Estimates, from a fitted model

Columns: ML-estimated bulk modulus B [gigapascals]; ML-estimated energy of formation [eV/atom]; ML-estimated Debye temperature [K]; ML-estimated average atomic volume [Å^3]; ML-estimated thermal conductivity λ [W/(m K)]
FeH$_{2}$: 120 0.00 640 6.2 21.1
YMo$_{2}$: 150 0.01 290 19.8 24.5
Ba$_{0.94}$Eu$_{0.06}$TiO$_{3}$: 120 -3.47 424 12.8 3.55
NaAg$_{3}$(IrO$_{3}$)$_{2}$ [No. 12]: 120 -0.74 244 13.1 2.54
K$_{0.99}$Li$_{0.01}$AlSiO$_{4}$: 58 -3.15 502 14.4 2.78
Ba$_{0.92}$Ni$_{4}$Sn$_{8.9}$Sb$_{3.1}$: 80 -0.33 258 23 18.4
As$_{3}$Si$_{2}$Ru: 120 -0.32 431 17.6 7.9
Ti$_{4.55}$Zr$_{0.45}$Sn$_{3}$ [No. 193]: 110 -0.51 331 19.2 3.63
Ti0.9Hf0.1: 100 -0.04 342 18.1 16.3
BaYO2(NO3): 69 -2.37 352 14.1 1.74
RuP3S0.1O8.9: 28 -2.08 409 13.0 4.11
NaNdSi2O6: 90 -3.27 484 12.8 2.01
Pt(SeO$_{4}$)$_{2}$: 37 -0.62 286 13.7 6.9
V8Ru: 190 -0.15 441 13.7 26.5
Y3Ir5: 190 -0.68 269 18.2 7.4
Cs$_{3}$Bi$_{2}$C$_{3}$Cl$_{21}$: 11 -0.97 136 29 0.423
HfW3: 240 -0.05 326 17.1 56
TmSiBiO5: 110 -2.81 383 13.0 1.96
NaSn$_{4}$: 35 -0.15 161 29 19.6
Bi$_{0.1}$O$_{7}$Sm$_{1.9}$Ti$_{2}$: 200 -3.57 511 12.2 1.84
Cr7Fe6Se8Te4: 49 -0.41 233 18.9 2.00
Ba$_{2}$ZnAg$_{2}$Se$_{2}$O$_{2}$: 64 -1.62 230 20 1.23
HgSe$_{0.8}$S$_{0.2}$ [No. 216]: 56 -0.22 148 27 0.82
Ga$_{0.95}$Cr$_{0.05}$Se: 36 -0.83 217 24 7.8
Ti$_{3}$O$_{2}$ [No. 164]: 190 -2.27 607 11.4 7.2
CeAg2P2: 79 -0.68 249 19.9 2.11
Ba$_{1.6}$Sr$_{0.4}$Si: 27 -0.41 179 37 0.75
NaSrMg2F7: 71 -3.81 457 12.5 2.21
BaSb$_{0.6}$Bi$_{0.4}$P: 38 -0.85 198 31 0.78
Re$_{3}$P$_{7}$: 210 -0.47 557 14.6 17.6
Ca1.01Sn0.505Zr0.505Fe0.01Si0.98O5 [C2/c]: 130 -3.17 530 12.5 2.00
FeBrO: 33 -1.25 234 18.4 6.9